Values estimated by a neural network for possibly hypothetical materials (not first-principles results)

We ran ML-r2SCAN+rVV10 on K2InAlTe4 (P1, No. 1) and found that its mean electron mass is 0.53 m_e.

When RbPuHgMoCl9 (P-31c, No. 163) is calculated with ML-r2SCAN+U, the predicted band gap is 0.94 eV.

We ran ML-DFT (r2SCAN) on Y6Sc3Tl3Se10S5 (Fdd2, No. 43) (for T = 300 K) and found that its isotopically pure lattice thermal conductivity is 0.72 W/(m K).

We ran ML-DFT (r2SCAN) on the (11-23) surface of LiLa2Zn3 (R-3m) and found that its surface energy is 0.88 J/m2.

When a v_{Rh}⁰ center in TiMnRh (P-62m, No. 189) (Rh-rich chemical potentials) is calculated with ML-DFT (r2SCAN), the defect formation energy is 2.64 eV.

We ran ML-DFT (r2SCAN) on Ca2LaRh2 (Immm) and found that its energy of formation is -0.49 eV/atom.

When a B_{Ti} center in LaTiBO5 (P3_1, No. 144) (at the defect's most favorable μ limit) is calculated with ML-r2SCAN with HSE06 band edges (remark: further charges may be stable), the formation energy with Fermi level in mid gap is 0.94 eV.

We ran ML-HSE06 + SOC on an AlxGa1−xAs (x = 0.875)/AlxGa1−xAs (x = 0.25) heterostructure, coherently strained to (001)-oriented In0.5625Ga0.4375P (remark: this method failed a lab check) and found that its hole barrier from the first layer into the second is -0.37 eV.

We ran ML-hybrid DFT (HSE06) on Sr4FeNbO8 (Cmmm, No. 65) and found that its energy of formation is -2.79 eV/atom.

When a-B2O3–Li2O–SiO2 (42.2 mol% B2O3, 30.2 mol% Li2O, 27.6 mol% SiO2) is calculated with ML-r2SCAN with HSE06's shift (remark: a learned potential made the glass; this method failed a lab check), the predicted Tauc gap is 7.24 eV.

We ran ML-hybrid DFT (HSE06) on Ca2Hf2Cd3Ir3 (P-31m, No. 162) and found that its predicted band gap is 0.00 eV.

We ran ML-DFT (r2SCAN) on the (10-1) surface plane of Li3FeCuP (P1, No. 1) and found that its work function is 2.55 eV.

When LaCoGa2 (Cmcm, No. 63) is calculated with ML-DFT (r2SCAN), the bulk modulus is 78 GPa.

We ran ML-r2SCAN+rVV10 on LiIrSe2 (P-3m1, No. 164) and found that its energy of formation is -0.74 eV/atom.

When a-TiO2-SnO2 (molar ratio 75:25) is calculated with ML-r2SCAN+rVV10 (remark: a learned potential made the glass), the Young's modulus is 123 GPa.

We ran ML-DFT (r2SCAN) on the (321) surface plane of ThGaSi (I4_1md, No. 109) and found that its work function is 3.84 eV.